Properties predicted by machine learning for real and hypothetical materials.

Bi impurity in Ag at T = 650 K
functional: ML-r2SCAN meta-GGA
Gibbs free energy of grain boundary segregation: -0.3 eV

Ti impurity in Cu at T = 800 K
functional: ML-r2SCAN meta-GGA
Gibbs free energy of grain boundary segregation: -0.4 eV

Br impurity in Ti at T = 900 K
functional: ML-r2SCAN meta-GGA
Gibbs free energy of grain boundary segregation: -0.5 eV

Pb in Pt at 750 K
functional: ML-r2SCAN meta-GGA
Gibbs free energy of grain boundary segregation: -0.6 eV

Ti impurity in Rh at T = 450 K
functional: ML-r2SCAN meta-GGA
Gibbs free energy of grain boundary segregation: -0.2 eV

Mg impurity in Cu at T = 700 K
functional: ML-r2SCAN meta-GGA
Gibbs free energy of grain boundary segregation: -0.5 eV

Be impurity in Al at T = 450 K
functional: ML-r2SCAN meta-GGA
Gibbs free energy of grain boundary segregation: -0.4 eV

Nb in Al at 400 K
functional: ML-r2SCAN meta-GGA
Gibbs free energy of grain boundary segregation: -0.4 eV

F impurity in Cu at T = 500 K
functional: ML-r2SCAN meta-GGA
Gibbs free energy of grain boundary segregation: -1.0 eV

Pd in Ru at 400 K
functional: ML-r2SCAN meta-GGA
Gibbs free energy of grain boundary segregation: -0.4 eV

V impurity in Ni at T = 650 K
functional: ML-r2SCAN meta-GGA
Gibbs free energy of grain boundary segregation: -0.2 eV

Se in Au at 450 K
functional: ML-r2SCAN meta-GGA
Gibbs free energy of grain boundary segregation: -0.5 eV

V impurity in Ti at T = 550 K
functional: ML-r2SCAN meta-GGA
Gibbs free energy of grain boundary segregation: -0.2 eV

K impurity in Ta at T = 400 K
functional: ML-r2SCAN meta-GGA
Gibbs free energy of grain boundary segregation: -1.8 eV

Bi in W at 700 K
functional: ML-r2SCAN meta-GGA
Gibbs free energy of grain boundary segregation: -2.3 eV

Y impurity in Au at T = 550 K
functional: ML-r2SCAN meta-GGA
Gibbs free energy of grain boundary segregation: -0.4 eV

Tc impurity in Ru at T = 550 K
functional: ML-r2SCAN meta-GGA
Gibbs free energy of grain boundary segregation: -0.1 eV

Sb in Ta at 500 K
functional: ML-r2SCAN meta-GGA
Gibbs free energy of grain boundary segregation: -0.7 eV

O impurity in Pd at T = 800 K
functional: ML-r2SCAN meta-GGA
Gibbs free energy of grain boundary segregation: -0.5 eV

Sn impurity in Ru at T = 850 K
functional: ML-r2SCAN meta-GGA
Gibbs free energy of grain boundary segregation: -0.7 eV

Pb impurity in Ir at T = 600 K
functional: ML-r2SCAN meta-GGA
Gibbs free energy of grain boundary segregation: -1.3 eV

As impurity in Pd at T = 700 K
functional: ML-r2SCAN meta-GGA
Gibbs free energy of grain boundary segregation: -0.6 eV

Hg in Pt at 550 K
functional: ML-r2SCAN meta-GGA
Gibbs free energy of grain boundary segregation: -0.3 eV

F in Ni at 500 K
functional: ML-r2SCAN meta-GGA
Gibbs free energy of grain boundary segregation: -1.5 eV